{"formula": "Fm-3m LaBi(100) contact on Pnma YAlO3(100), lattice match 2", "xc": "ML-r2SCAN+rVV10 with HSE06 band edges", "remark": "this method failed a lab check", "electron barrier [eV]": 2.8}
{"formula": "amorphous Fe59Ge37Hf4 oxide", "xc": "ML-r2SCAN with HSE06's shift", "remark": "a learned potential made the glass; this method failed a lab check", "predicted Tauc gap [eV]": 4.1}
{"formula": "Fm-3m TiN(100) on top of R-3m SrZrN2(10-14)", "xc": "ML-r2SCAN+rVV10", "remark": "this method failed a lab check", "work of separation [J/m²]": 1.2}
{"formula": "AuBa8Cu7Mg60", "sg": "R-3m", "xc": "ML-r²SCAN", "plasma frequency [eV]": 2.6}
{"formula": "Im-3m Nb(100) on Pnma SrSnO3(001)", "xc": "ML-r2SCAN+rVV10 with HSE06 band edges", "remark": "this method failed a lab check", "electron barrier [eV]": -0.2}
{"formula": "lanthanum pyrosilicate (La2Si2O7)", "sg": "P-1", "case": "Nb replacing Si (Nb_Si)", "xc": "ML-r2SCAN with HSE06 band edges", "remark": "further charges may be stable", "transition level above valence band (0/-1) [eV]": 5.2}
{"formula": "GeRhZr", "sg": "P-62m", "case": "neutral Zr vacancy (V_Zr), Zr-rich", "xc": "ML-r²SCAN", "formation energy [eV]": 3.3}
{"formula": "Fm-3m NiSi2(110) on top of Pm-3n Nb3Te(110), lattice match 2", "xc": "ML-r2SCAN+rVV10", "remark": "this method failed a lab check", "work of separation [J/m²]": 4.2}